All results below come from a machine-learned surrogate that estimates what the named method would give; none is a calculation or measurement. Some random noise has been added.

The ML-HSE number for the stepwise interstitial binding energy of the Li_i defect added to a vacancy whose nearest neighbours include four P in silicon (remark: all defects neutral) is 2.4 eV.
In ML-HSE, the overall cluster binding energy (all species neutral, positive when more stable than the fully separated parts) associated with the Be3SnV complex in diamond-cubic Ge (Fd-3m) is 2.53 eV.
Here the association energy (neutral defects, positive = bound) for a Be_{Ge}-Zn_{Ge} pair in zincblende Si0.5Ge0.5 (ordered alloy phase) is given by ML-HSE as 0.98 eV.
At the ML-HSE level, the binding energy (neutral pair from neutral constituents, positive if bound) for the La–Se complex (LaSi–SeGe) in zinc-blende Si0.5Ge0.5 (an ordered alloy) is about 2.8 eV.
Within ML-HSE, the Eb (neutral pair from neutral constituents, > 0 is attractive) for the N-W pair (N(Si)–W(i)) in zincblende SiGe (F-43m, long-range-ordered alloy) comes to 2.19 eV.
For a defect pair of substitutional bromine on the germanium site and substitutional palladium on the germanium site in zinc-blende SiGe (an ordered alloy), ML-HSE gives the pairing energy (neutral defects, positive means attraction) as 1.3 eV.
For reference, the ML-HSE binding energy (positive if they attract) (between neutral defects) for a nearest-neighbor Sc_i–O_i pair in zinc blende SiGe (F-43m, atomically ordered alloy) is about 1.6 eV.
The binding energy (positive if they attract) (between neutral defects) that ML-HSE assigns to Na_{i}–Ru_{Si} in silicon-I is 1.4 eV.
Here the E$_{bind}$ (energy released on pairing) for neutral defects for the Zr-Li pair (Zr$_{i}$–Li$_{Si}$) in zincblende SiGe (F$\bar{4}$3m, cubic, ordered alloy) is given by ML-HSE as about 2.49 eV.
Here the binding energy (positive if they attract) (between neutral defects) for a pair made of a Cr substitutional and the Pd interstitial (Cr_Ge–Pdᵢ) in Ge (germanium) is given by ML-HSE as 1.1 eV.
